# Learned estimates of DFT results for known or invented materials

With ML-HSE06+SOC, we obtain for In0.6875Al0.3125P0.625Sb0.375/In0.125Ga0.875As on GaAs(001) (remark: this method failed a lab check) an E_c(In0.125Ga0.875As) - E_c(In0.6875Al0.3125P0.625Sb0.375) of -0.27 eV.
Calculations on Hg3Zn12La2Te19 [Cm, No. 8] with ML-DFT-r2SCAN yield a total (electronic + ionic) dielectric constant of 15.0.
Calculations on WPbSbTe [R3m, No. 160] with ML-DFT-r2SCAN yield a shear modulus of 22.1 GPa.
With ML-r²SCAN on a learned potential's paths, we obtain for diffusion of interstitial Cu in PdCu5Mg4 [P4/mmm, No. 123] (path: the easiest) a migration barrier of 0.15 eV.
Calculations on Pb2ZnFeO6 [I-4] with ML-r²SCAN, quasi-harmonic to first order yield an average linear CTE at room temperature (r2SCAN) of 7.8 ppm/°C.
With ML-r²SCAN+rVV10 with HSE06 band edges, we obtain for a Li-on-Cd substitution (LiCd) in BeCd2Te2Se [Cmc21, No. 36] (in the growth that favours it most) (remark: further charges may be stable) a formation energy for E_F in the middle of the band gap of -0.12 eV.
With ML-r²SCAN+rVV10 with HSE06 band edges, we obtain for At on Te's site in Ga2Te3 [Cc] (remark: further charges may be stable) a (0/1-) CTL above the VBM of 1.11 eV.
Calculations on a (10-1)-oriented surface of Cu47PdGe6 [P1, No. 1] with ML-DFT-r2SCAN yield a surface energy γ of 1.39 J m-2.
With ML-DFT-r2SCAN, we obtain for Sn4ZnCs [Immm, No. 71] a predicted E_g of 0.00 eV.
With an ML model of a dielectric-dependent hybrid+SOC, we obtain for the β-Al0.25In0.5Ga1.25O3/β-AlIn0.25Ga0.75O3 heterojunction, coherently strained to (001)-oriented β-Al0.25Ga1.75O3 (remark: this method failed a lab check) an E_c(β-AlIn0.25Ga0.75O3) - E_c(β-Al0.25In0.5Ga1.25O3) of 0.76 eV.
Calculations on Cd2SrTe2O7 [C2, No. 5] with ML-DFT-HSE06 yield a high-frequency relative permittivity of 3.66.
With ML-r²SCAN+rVV10 with HSE06 band edges, we obtain for a film of tetragonal AgGaSe2 (101) on rhombohedral Bi2Te3 (0001) an E_v(AgGaSe2) - E_v(Bi2Te3) of -0.04 eV.
With ML-r²SCAN+rVV10, we obtain for Rb3K6P2NO12 [P-1, No. 2] a predicted E_g of 2.60 eV.
With ML-r²SCAN+rVV10, we obtain for HgPd6Te2 [I-4m2, No. 119] a formation energy of -0.25 eV/atom.
With ML-r²SCAN with HSE06 band edges, we obtain for a Be-on-Al substitution (BeAl) in orthorhombic cordierite Al4Mg2Si5O18 (remark: further charges may be stable) a (0/1-) CTL above the VBM of 2.26 eV.
Calculations on Rh2Hf2B [P4/mmm, No. 123] with ML-DFT-r2SCAN yield a room-temperature resistivity of 39.2 μΩ-cm.
With ML-DFT-r2SCAN, we obtain for the Er/GaN (0001) metal-semiconductor junction an interfacial energy of -3.60 J m-2.
With ML-r²SCAN+rVV10, we obtain for C8H14NO7Nb [P-1] an effective mass of holes of 8.8 m_e.
Calculations on AgCuHgSiSe4 [Pc] with ML-r²SCAN+rVV10 yield a predicted E_g of 0.37 eV.
Calculations on a film of tetragonal BaTe3 (101) on orthorhombic Ca2Ga2O5 (110) with ML-r²SCAN+rVV10 with HSE06 band edges yield an E_v(BaTe3) - E_v(Ca2Ga2O5) of 1.10 eV.
With ML-DFT-HSE06, we obtain for PaRa2TlO6 [C2/m, No. 12] a predicted E_g of 3.74 eV.
Calculations on Mn5CrF24 [P2, No. 3] with ML-DFT-HSE06 yield a predicted E_g of 2.64 eV.
With ML-DFT-r2SCAN, we obtain for Ag17Cu23 [P1, No. 1] a formation energy of 0.09 eV/atom.
Calculations on orthorhombic Fe3C (010) with an orthorhombic SrSn (010) overlayer, fit 2 with ML-r²SCAN+rVV10 (remark: this method failed a lab check) yield a work of interfacial separation of 1.68 J m-2.